Surrogate-model predictions

ML-estimated r2SCAN+rVV10 predicts that hexagonal TiB₂(0001) with a cubic ScB₁₂(100) overlayer has an interface separation energy of 5.82 J m-2.
ML-estimated r2SCAN+rVV10 predicts that I-42d AgInTe2(001) on Pm-3m RbAu(100) has an interface separation energy of 0.84 J m-2.
ML-estimated r2SCAN+rVV10 predicts that orthorhombic Ag₃AsS₄(110) with a hexagonal TiSe(10-10) overlayer (remark: this method failed a lab check: work of separation) has an interface separation energy of 1.5 J m-2.
ML-estimated r2SCAN+rVV10 predicts that P6/mmm LaZn5(10-10) on P63/mmc PdTe(10-11) has an interface separation energy of 2.37 J m-2.
ML-estimated r2SCAN+rVV10 predicts that tetragonal Ni₃P(100) with a cubic TiC(100) overlayer has an interface separation energy of 3.19 J m-2.
ML-estimated r2SCAN+rVV10 gives P42/mnm TiO2(100) on F-43m BAs(110) an interface separation energy of 0.55 J m-2.
ML-estimated r2SCAN+rVV10 gives cubic SrTl(100) with a tetragonal FePt(100) overlayer an interface separation energy of 2.61 J m-2.
ML-estimated r2SCAN+rVV10 predicts that cubic ScAs(100) with a cubic Mo₃Ge(100) overlayer has an interface separation energy of 2.04 J m-2.
ML-estimated r2SCAN+rVV10 predicts that tetragonal BaTe₂(112) with a L21 Co₂FeAl(110) overlayer (remark: this method failed a lab check: work of separation) has an interface separation energy of 1.74 J m-2.
ML-estimated r2SCAN+rVV10 gives hexagonal Sc₅Si₃(0001) with a hexagonal V₂AlC(0001) overlayer an interface separation energy of 3.9 J m-2.
ML-estimated r2SCAN+rVV10 gives W(110) on InTaO4(010) (wolframite structure) (remark: this method failed a lab check: a work of adhesion's change between two substrates) a work of interfacial separation per unit area of 2.28 J m-2.
ML-estimated r2SCAN+rVV10 predicts that cubic C(111) with a cubic Li₃Sb(111) overlayer has an interface separation energy of 1.83 J m-2.